Estimates from a network trained on simulations for real and hypothetical materials (not first-principles results).

## LiIrCdH6 in F-43m
ML-DFT-r2SCAN results
predicted energy band gap: 3.5 eV

## amorphous Si60Ta33Zr7 oxynitride with 17% N
ML-DFT-r2SCAN results
remark: a learned potential made the glass
ε(0): 9

## GaBi7Br8O8 in Pbcm, point defect Bi_i
ML-DFT-HSE06 results
remark: further charges may be stable
charge-state transition level (+1/0) referenced to the VBM: 2.7 eV

## CuZr2Mn8Ga in P3m1
ML-DFT-r2SCAN results
ω_p: 1.4 eV

## C9H11NO5S in P21
ML-r²SCAN+rVV10 results
electron effective mass m*: 6 m_0

## CaSO4(100) (Cmcm)/MgMoO4(010) (C2/m)
ML-r²SCAN+rVV10 results
remark: this method failed a lab check
work of separation per unit area: 0.6 J m-2

## Ge2Sb2Te5(0001) (P-3m1)/Ta3N5(110) (Cmcm) heterointerface
ML-r²SCAN+rVV10 with HSE06 band edges results
hole barrier from Ge2Sb2Te5 into Ta3N5: 1.2 eV

## AgMg2AlSe4 in I-42m, point defect Ag_Mg
ML-DFT-HSE06 results
remark: further charges may be stable
charge-state transition level (+1/0) referenced to the VBM: 0.0 eV